Estimates, from a fitted model

Table. ML-estimated polycrystalline shear modulus [GPa].
Eu$_{1.84}$Dy$_{0.16}$O$_{3}$ | 56
NbCr2SbO8 | 109
TiFeCl | 35.9
Co$_{2}$Si$_{3}$ | 97
RbTlCdCl$_{4}$ | 7.7
Mg$_{3}$Eu$_{2}$Si$_{3}$O$_{12}$ (Ia$\bar{3}$d) | 72
KLiWO$_{4}$ (lithium potassium tungstate) | 13.4
Zr$_{0.8}$Hf$_{0.2}$Se$_{2}$ (P$\bar{3}$m1) | 23.2
In$_{6}$La (R$\bar{3}$m) | 20.9
ZrN$_{0.9163}$Cl$_{0.0187}$ | 153
MoCoNi | 99
Cr$_{0.06}$Fe$_{5.94}$Si (R$\bar{3}$m) | 77
Ni$_{4}$P$_{4.42}$Sn$_{7.58}$ | 45.8
Be$_{3}$TlSb$_{3}$ | 34.9
NbTaB$_{2}$O$_{8}$ | 154
Ta$_{2}$O$_{3}$ | 88
Na$_{0.4}$Li$_{0.6}$ | 3.02
MnCo$_{4}$Al$_{8}$ | 86
Mn(SO$_{3}$)$_{2}$ | 18.5
H$_{4}$SeS$_{6}$N$_{2}$ | 6.4
La2Ru4Mo3 | 46.2
Cu2Ga0.24Ge0.76Se3 | 24.0
FeNO$_{3}$ | 28.3
Nb$_{0.9}$Ta$_{0.1}$C$_{0.964}$ | 205